# Surrogate-model predictions for materials that may not exist (not first-principles results)

With ML-r2SCAN, we obtain for Zn solute in Mo at 650 K a segregation free energy at grain boundaries (ΔF_seg) of -0.55 eV.
With ML-r2SCAN, we obtain for I solute in Pt at 600 K a segregation free energy at grain boundaries (ΔF_seg) of -1.03 eV.
With ML-r2SCAN, we obtain for Zr solute in Ta at 650 K a segregation free energy at grain boundaries (ΔF_seg) of -0.53 eV.
With ML-r2SCAN, we obtain for Mg solute in Ni at 550 K a segregation free energy at grain boundaries (ΔF_seg) of -0.58 eV.
With ML-r2SCAN, we obtain for Cd solute in Ir at 700 K a segregation free energy at grain boundaries (ΔF_seg) of -0.80 eV.
Calculations on I solute in Ta at 600 K with ML-r2SCAN yield a segregation free energy at grain boundaries (ΔF_seg) of -1.24 eV.
With ML-r2SCAN, we obtain for Sr solute in Pt at 550 K a segregation free energy at grain boundaries (ΔF_seg) of -1.52 eV.
With ML-r2SCAN, we obtain for Pd in Mo at 600 K a segregation free energy at grain boundaries (ΔF_seg) of -1.17 eV.
With ML-r2SCAN, we obtain for Zr solute in Mo at 600 K a segregation free energy at grain boundaries (ΔF_seg) of -0.62 eV.
Calculations on Mg in Al at 450 K with ML-r2SCAN yield a segregation free energy at grain boundaries (ΔF_seg) of -0.34 eV.
Calculations on Co solute in Rh at 400 K with ML-r2SCAN yield a segregation free energy at grain boundaries (ΔF_seg) of -0.18 eV.
With ML-r2SCAN, we obtain for S solute in Pd at 750 K a segregation free energy at grain boundaries (ΔF_seg) of -1.05 eV.
Calculations on Se solute in Al at 550 K with ML-r2SCAN yield a segregation free energy at grain boundaries (ΔF_seg) of -0.91 eV.
Calculations on Cd solute in Cu at 450 K with ML-r2SCAN yield a segregation free energy at grain boundaries (ΔF_seg) of -0.52 eV.
Calculations on Zn solute in Ru at 900 K with ML-r2SCAN yield a segregation free energy at grain boundaries (ΔF_seg) of -0.46 eV.
With ML-r2SCAN, we obtain for Hg solute in Ru at 750 K a segregation free energy at grain boundaries (ΔF_seg) of -0.88 eV.
Calculations on F solute in Co at 400 K with ML-r2SCAN yield a segregation free energy at grain boundaries (ΔF_seg) of -1.32 eV.
Calculations on O solute in W at 750 K with ML-r2SCAN yield a segregation free energy at grain boundaries (ΔF_seg) of -3.14 eV.
With ML-r2SCAN, we obtain for O solute in Ag at 900 K a segregation free energy at grain boundaries (ΔF_seg) of -0.32 eV.
With ML-r2SCAN, we obtain for Cr solute in Pt at 600 K a segregation free energy at grain boundaries (ΔF_seg) of 0.07 eV.
Calculations on Pb solute in Ru at 600 K with ML-r2SCAN yield a segregation free energy at grain boundaries (ΔF_seg) of -1.01 eV.
Calculations on In solute in Pd at 600 K with ML-r2SCAN yield a segregation free energy at grain boundaries (ΔF_seg) of -0.10 eV.
Calculations on N in Au at 400 K with ML-r2SCAN yield a segregation free energy at grain boundaries (ΔF_seg) of -0.37 eV.
With ML-r2SCAN, we obtain for O solute in Mo at 650 K a segregation free energy at grain boundaries (ΔF_seg) of -2.67 eV.
Calculations on Tc solute in Mo at 900 K with ML-r2SCAN yield a segregation free energy at grain boundaries (ΔF_seg) of -0.34 eV.
With ML-r2SCAN, we obtain for H solute in Rh at 600 K a segregation free energy at grain boundaries (ΔF_seg) of -0.38 eV.
With ML-r2SCAN, we obtain for In in Pd at 400 K a segregation free energy at grain boundaries (ΔF_seg) of -0.13 eV.
Calculations on Zn solute in W at 600 K with ML-r2SCAN yield a segregation free energy at grain boundaries (ΔF_seg) of -0.91 eV.
Calculations on Ru solute in Mo at 600 K with ML-r2SCAN yield a segregation free energy at grain boundaries (ΔF_seg) of -0.95 eV.
With ML-r2SCAN, we obtain for Ba solute in Al at 850 K a segregation free energy at grain boundaries (ΔF_seg) of -2.20 eV.
With ML-r2SCAN, we obtain for Sn solute in Cu at 800 K a segregation free energy at grain boundaries (ΔF_seg) of -0.60 eV.
With ML-r2SCAN, we obtain for B in Ta at 450 K a segregation free energy at grain boundaries (ΔF_seg) of -2.65 eV.